# Neural-network predictions

According to ML-r²SCAN, the Co–Ga exchange defect in AgCo4Fe2Ga5InHf2 (C2/m, #12) (charge: 0) has a formation energy of a close antisite pair of 0.53 eV.
According to ML-r²SCAN, the arsenic–vanadium anti-site defect pair in Na2VO6As (P-1, #2) (charge: 0) has a formation energy of a close antisite pair of 1.07 eV.
At the ML-r²SCAN level, the In–Ni exchange defect in InNiAg2F7 (Fmmm, #69) (charge: 0) shows a formation energy of a close antisite pair of 0.44 eV.
According to ML-r²SCAN, the Cd–Mg exchange defect in Sn2CdMgN4 (I-4, #82) (charge: 0) has a formation energy of a close antisite pair of -0.02 eV.
According to ML-r²SCAN+U, the Mn–Zr exchange defect in ZrMnF6 (R-3, #148) (charge: 0) has a formation energy of a close antisite pair of 1.96 eV.
At the ML-r²SCAN level, the Al–Cu exchange defect in Cu2Fe8Al2Ta3S21 (I4mm, #107) (charge: 0) shows a formation energy of a close antisite pair of 0.58 eV.
According to ML-r²SCAN, the Pd–Hf exchange defect in Pd6Al5Zr3Hf7 (Immm, #71) (charge: 0) has a formation energy of a close antisite pair of 1.25 eV.
According to ML-r²SCAN, Ga and Ba on each other's sites in BaCaGa4O8 (P-31m) (charge: 0) has a formation energy of a close antisite pair of 5.31 eV.
At the ML-r²SCAN+rVV10 level, the Ga–Te exchange defect in GaTlTe2 (I4/mcm, #140) (charge: 0) shows a formation energy of a close antisite pair of 2.89 eV.
According to ML-r²SCAN, the Ca–Zn exchange defect in Mo3Zn10Ca5Se2O30 (P2, #3) (charge: 0) has a formation energy of a close antisite pair of 1.07 eV.
At the ML-r²SCAN level, the Ge–S exchange defect in GeS2O6 (P21/c, #14) (charge: 0) shows a formation energy of a close antisite pair of 3.28 eV.
At the ML-r²SCAN level, Hf and Pb on each other's sites in PbHf3O8 (P2) (charge: 0) shows a formation energy of a close antisite pair of -0.06 eV.
According to ML-r²SCAN, the Ba–Ru exchange defect in Ru2BaO6 (P-31m, #162) (charge: 0) has a formation energy of a close antisite pair of 5.83 eV.
According to ML-r²SCAN, the Cu–Ga exchange defect in GaCuCs2F7 (C2/c, #15) (charge: 0) has a formation energy of a close antisite pair of 0.50 eV.
According to ML-r²SCAN, the Th–Fe exchange defect in Th2Fe5P (I4/mcm, #140) (charge: 0) has a formation energy of a close antisite pair of 2.34 eV.
According to ML-r²SCAN, Ir and Sb on each other's sites in IrSb2 (Fm-3m) (charge: 0) has a formation energy of a close antisite pair of 3.53 eV.
At the ML-r²SCAN level, the Ga–Zr exchange defect in Zr3GaN2 (P63/mmc, #194) (charge: 0) shows a formation energy of a close antisite pair of 3.56 eV.
According to ML-r²SCAN, V and Zn on each other's sites in ZnV2(P2O7)3 (P21/c) (charge: 0) has a formation energy of a close antisite pair of 1.64 eV.
According to ML-r²SCAN, Ni and Mo on each other's sites in NiMoO4 (P-1) (charge: 0) has a formation energy of a close antisite pair of 3.80 eV.
At the ML-r²SCAN level, the Ga–In exchange defect in Ga3InN4 (Cm, #8) (charge: 0) shows a formation energy of a close antisite pair of -0.53 eV.
At the ML-r²SCAN level, the Cu–Tm exchange defect in Tm2CuHf (P4/nmm, #129) (charge: 0) shows a formation energy of a close antisite pair of 2.16 eV.
At the ML-r²SCAN level, Ga and Zr on each other's sites in Zr5Ga3C (P63/mcm) (charge: 0) shows a formation energy of a close antisite pair of 2.64 eV.
According to ML-r²SCAN, the Mn–Ge exchange defect in Mn2YGe2 (I4/mmm, #139) (charge: 0) has a formation energy of a close antisite pair of 2.47 eV.
At the ML-r²SCAN level, the Sn–Zn exchange defect in SnZnN2 (I-42d, #122) (charge: 0) shows a formation energy of a close antisite pair of 1.11 eV.
At the ML-r²SCAN+U level, the P–Ca exchange defect in CaP3O8 (Iba2, #45) (charge: 0) shows a formation energy of a close antisite pair of 4.29 eV.
At the ML-r²SCAN level, the Zn–Pt exchange defect in Zn7Pt3 (Im-3m, #229) (charge: 0) shows a formation energy of a close antisite pair of 1.11 eV.
At the ML-r²SCAN level, the Cu–Tm exchange defect in TmCuS2 (P-4m2, #115) (charge: 0) shows a formation energy of a close antisite pair of 1.91 eV.
At the ML-r²SCAN+rVV10 level, the Ni–Nb exchange defect in Ni2NbSe2 (Pnma, #62) (charge: 0) shows a formation energy of a close antisite pair of 2.72 eV.
According to ML-r²SCAN, the Bi–Au exchange defect in Au3GeBi (Imma, #74) (charge: 0) has a formation energy of a close antisite pair of 0.82 eV.
According to ML-r²SCAN, the Al–N exchange defect in zinc blende AlN (charge: 0) has a formation energy of a close antisite pair of 14.38 eV.
At the ML-r²SCAN level, the Ni–Ru exchange defect in Zr4Sc2Si3Ni3Ru5 (Pnma, #62) (charge: 0) shows a formation energy of a close antisite pair of -0.05 eV.
According to ML-r²SCAN, the Rh–In exchange defect in In3Rh4Ta (Pmmn, #59) (charge: 0) has a formation energy of a close antisite pair of 1.85 eV.